Surrogate-model predictions

the hexagonal Ru(0001)/orthorhombic AlInN₂(010) [wurtzite (10-10)] interface was studied in ML-estimated r2SCAN+rVV10 (remark: this method failed a lab check: work of separation), where its W_sep equals 2.71 J m-2.
the trigonal Sc₂C(01-11)/cubic YPt₂(111) interface was studied in ML-estimated r2SCAN+rVV10, where its W_sep equals 3.01 J m-2.
the hexagonal YB₂(10-11)/cubic Ir(110) interface was studied in ML-estimated r2SCAN+rVV10, where its W_sep equals 4.47 J m-2.
Within ML-estimated r2SCAN+rVV10, the cubic BaSnO₃(110)/orthorhombic Zn₂SnO₄(001) [spinel (100)] interface is found to have a W_sep of 1.73 J m-2.
the hexagonal ScTe(10-10)/orthorhombic PdGe(101) interface was studied in ML-estimated r2SCAN+rVV10, where its W_sep equals 1 J m-2.
the hexagonal TiSe(10-10)/trigonal Ac₂O₃(0001) interface was studied in ML-estimated r2SCAN+rVV10 (remark: this method failed a lab check: work of separation), where its W_sep equals 1.04 J m-2.
Within ML-estimated r2SCAN+rVV10, the rhombohedral Ni₃S₂(10-11)/cubic CsCl(100) interface (remark: this method failed a lab check: work of separation) is found to have a W_sep of 0.62 J m-2.
Within ML-estimated r2SCAN+rVV10, the cubic Cu(111)/tetragonal BaTiO₃(110) interface (remark: this method failed a lab check: work of separation) is found to have a W_sep of 1.02 J m-2.